# Values estimated by a neural network (not calculations)

[ML-DFT-r2SCAN] tetragonal Au4PdRe2Ti (I-4m2): reflectance (650 nm) = 59.0 %
[ML-DFT-r2SCAN] cubic Pt2Ir3Ga10V5 (Fm-3m): reflectance (650 nm) = 47.9 %
[ML-DFT-r2SCAN] orthorhombic Y4C2O (Imma): reflectance (650 nm) = 32.6 %
[ML-DFT-r2SCAN] triclinic Sc4C2S (P-1): reflectance (650 nm) = 34.8 %
[ML-DFT-r2SCAN] monoclinic Fe4W2VNb2 (C2/m): reflectance (650 nm) = 59.8 %
[ML-DFT-r2SCAN] tetragonal Cu4InCo3Ca2 (P-4m2): reflectance (650 nm) = 63.6 %
[ML-DFT-r2SCAN] monoclinic Rh7Zn4Sr3 (C2/m): reflectance (650 nm) = 60.6 %
[ML-DFT-r2SCAN] tetragonal AgNiLa4 (P4/mmm): reflectance (650 nm) = 61.6 %
[ML-DFT-r2SCAN] tetragonal Ni5HfP (P4/mmm): reflectance (650 nm) = 59.3 %
[ML-DFT-r2SCAN] monoclinic Sn4Pd3Ir (Pm): reflectance (650 nm) = 56.0 %
[ML-DFT-r2SCAN] orthorhombic Cu4ErDyGe4 (C222): reflectance (650 nm) = 53.2 %
[ML-DFT-r2SCAN] orthorhombic Ti5ScN4 (Fddd): reflectance (650 nm) = 54.9 %
[ML-DFT-r2SCAN] Ta5RuNi4 (P4/mmm): reflectance (650 nm) = 57.4 %
[ML-DFT-r2SCAN] InMgCrGa (F-43m): reflectance (650 nm) = 59.0 %
[ML-DFT-r2SCAN] tetragonal Cr4ZrP2 (P4_2/mnm): reflectance (650 nm) = 55.1 %
[ML-DFT-r2SCAN] V5Ga2Ir2 (P3121): reflectance (650 nm) = 60.0 %
[ML-DFT-r2SCAN] tetragonal Cu2La2SeSN2 (P4/nmm): reflectance (650 nm) = 17.7 %
[ML-DFT-r2SCAN] tetragonal GaZrSc2C (P4/mmm): reflectance (650 nm) = 50.5 %
[ML-DFT-r2SCAN] tetragonal Al4Ga3AuSr2 (P-4m2): reflectance (650 nm) = 53.5 %
[ML-DFT-r2SCAN] cubic Pr21Cr8C12Bi7 (Fm-3m): reflectance (650 nm) = 42.3 %
[ML-DFT-r2SCAN] Hf2Zr3TaN6 (C2/m): reflectance (650 nm) = 91.1 %
[ML-DFT-r2SCAN] orthorhombic Hg2CuGaAl3Mn4 (C222): reflectance (650 nm) = 56.5 %
[ML-DFT-r2SCAN] trigonal Nb2TiC2 (P-3m1): reflectance (650 nm) = 52.7 %
[ML-DFT-r2SCAN] hexagonal Mg6La2Ca (P6/mmm): reflectance (650 nm) = 70.0 %